Surrogate-model predictions

| compound | symmetry | case | theory | remark | result |
|---|---|---|---|---|---|
| HfZrO4 | Pc | nearest-neighbor pair of substitutional Si on the Hf sublattice and P in place of one Hf atom, an ordered alloy | ML-estimated HSE06 | - | charge-conserving binding energy for P_Hf(+1) + Si_Hf(0) → P_Hf–Si_Hf(+1) 0.94 eV |
| wurtzite GaN | - | nearest-neighbor pair of substitutional W on the Ga sublattice and Ca in place of one Ga atom | ML-estimated HSE06 | - | binding energy for Ca_Ga(-1) + W_Ga(+2) → Ca_Ga–W_Ga(+1) 1.15 eV |
| monoclinic ZrO2 | - | Ba_Zr substitution next to a Ta_Zr substitution | ML-estimated HSE06 | shallow levels aren't counted | E_C − ε(+1/-1) 3.78 eV |
| monoclinic HfO2 | - | Lu on the Hf site next to a V_Hf vacancy | ML-predicted HSE06 | shallow levels aren't counted | -3/-5 charge-state transition energy above the VBM 2.39 eV |
| zinc-blende GaAs | F-43m | Sn on Ga's site next to interstitial vanadium (V, which isn't a vacancy) | estimated HSE06 | - | complex binding energy for Sn_Ga^{•} + vanadium_i^{×} ⇌ (Sn_Ga–vanadium_i)^{•} (positive if bound) 0.08 eV |
| β-Ga2O3 | C2/m | Mn at a site normally held by Ga as a nearest neighbour of Zn on the Ga sublattice | surrogate HSE06 | shallow levels aren't counted | energy of the 0/-1 transition above the valence band top 2.14 eV |
| θ-Al2O3 | - | B_Al-Si_Al complex | ML-predicted HSE06 | - | binding energy (attraction positive) for B_Al(+1) + Si_Al(+1) → B_Al–Si_Al(+2) -0.41 eV |
| silicon | - | nearest-neighbor pair of a Sc atom occupying a Si site and a Pd_Si substitution | ML-estimated HSE06 | - | binding energy (positive if they attract) (Pd_Si(+1) + Sc_Si(0) → Pd_Si–Sc_Si(+1)) 1.48 eV |
| 3C-SiC | - | Cl_C-Cl_C complex | ML-predicted HSE06 | shallow levels aren't counted | transition level above valence band (+2/+1) 2 eV |